# Learned estimates of DFT results (not simulated directly)

ML-r2SCAN+rVV10 run on Cs2As6Te (P1) finished: bulk modulus = 11.0 GPa
ML-r2SCAN0 run on LiYF4 (I41/a) finished: electronic permittivity = 2.13